Rough figures, taken from calculations and perturbed at random

| Compound | Space group | System | Method | Remark | Result |
|---|---|---|---|---|---|
| polar orthorhombic HfO2 | - | complex of nitrogen in place of one oxygen atom and titanium substituting for hafnium | approximate HSE06 | - | E(-2/-3) − E_VBM 6.12 eV |
| rutile SnO2 | - | Sb on Sn's site next to Zn on Sn's site | approximate HSE06 | - | transition level for +1/0 relative to the VBM 0.6 eV |
| β-Ga2O3 | C2/m | single O vacancy with Zn substituting for Ga as its nearest neighbour | approximate HSE06 | - | transition level above valence band (+1/-1) 2.83 eV |
| wurtzite GaN | P63mc | Li_Ga-Be_i pair | approximate HSE06 | Li_Ga–Be_i(0) can rearrange into a lower defect; Li_Ga–Be_i(0) is lower with its parts further apart; Li_Ga–Be_i can rearrange into a lower defect | transition level above valence band (+1/0) 0.42 eV |
| bulk hexagonal BN | - | C on B's site next to C on B's site | approximate HSE06 | - | ε(+1/0) − E_V 3.76 eV |
| α-Al2O3 | - | nearest-neighbour pair of Y occupying one Al site and N on the O sublattice | approximate HSE06 | - | transition level for +1/0 relative to the VBM 1.69 eV |
| quartz-type GeO2 | - | nitrogen substituting for oxygen next to nitrogen in place of one oxygen atom | approximate HSE06 | - | transition level above valence band (0/-2) 4.97 eV |
| 4H-SiC | - | interstitial O atom next to the Ga_Si substitutional defect | approximate HSE06 | - | -1/-3 charge-state transition energy above the VBM 2.9 eV |